1. trigonal K2GeF6, S substitutional on F: ML-r²SCAN with HSE06 band edges (remark: further charges may be stable) trap level Et − Ev (0/−) 5.58 eV
2. ZnGeF6 (P-31c), F on Zn's site: ML-r²SCAN with HSE06 band edges (remark: further charges may be stable) trap level Et − Ev (0/−) 2.90 eV
3. double perovskite Ba2InSbO6, Ni substitutional on In: ML-r²SCAN with HSE06 band edges (remark: further charges may be stable) trap level Et − Ev (0/−) 1.51 eV
4. AlTlGaF7 (I41/a, no. 88), Be substitutional on Al: ML-r²SCAN with HSE06 band edges (remark: further charges may be stable) trap level Et − Ev (0/−) 2.07 eV
5. ZnGeO3 (R-3, no. 148), Li substitutional on Zn: ML-r²SCAN with HSE06 band edges (remark: further charges may be stable) trap level Et − Ev (0/−) 0.92 eV
6. La3Si4Te2O10 (P63/mmc, no. 194), Pt substitutional on Si: ML-r²SCAN with HSE06 band edges (remark: further charges may be stable) trap level Et − Ev (0/−) 0.45 eV
7. Ba2Nb2O7 (Cmc21, no. 36), vanadium substitutional on Nb: ML-DD-RSH-CAM (remark: further charges may be stable) trap level Et − Ev (0/−) 3.50 eV
8. Ba3Al2P4 (C2/c, no. 15), vacant P site: ML-DD-RSH-CAM (remark: further charges may be stable) trap level Et − Ev (0/−) 1.76 eV
9. BaSc2S4 (Pnma), Ca on Ba's site: ML-DD-RSH-CAM (remark: further charges may be stable) trap level Et − Ev (0/−) 2.80 eV
10. Mg6ZrS8 (Fm-3m, no. 225), F substitutional on S: ML-HSE06 hybrid DFT (remark: further charges may be stable) trap level Et − Ev (0/−) 3.08 eV
11. β-Li3BN2, Ni substitutional on Li: ML-r²SCAN with HSE06 band edges (remark: further charges may be stable) trap level Et − Ev (0/−) 3.50 eV
12. KBi2AgS4 (Cmc21, no. 36), vacant K site: ML-r²SCAN with HSE06 band edges (remark: further charges may be stable) trap level Et − Ev (0/−) 0.03 eV
13. Cd2GeSiP4 (I-4, no. 82), Se substitutional on P: ML-HSE06 hybrid DFT (remark: further charges may be stable) trap level Et − Ev (0/−) 1.70 eV
14. B44C3 (P1, no. 1), vacant C site: ML-HSE06 hybrid DFT (remark: further charges may be stable) trap level Et − Ev (0/−) 1.33 eV
15. SiB3 (Imma, no. 74), Al substitutional on Si: ML-r²SCAN with HSE06 band edges (remark: further charges may be stable) trap level Et − Ev (0/−) 1.13 eV
16. In2Pd3Cl9 (C2/m, no. 12), vacant Pd site: ML-HSE06 hybrid DFT (remark: further charges may be stable) trap level Et − Ev (0/−) 0.60 eV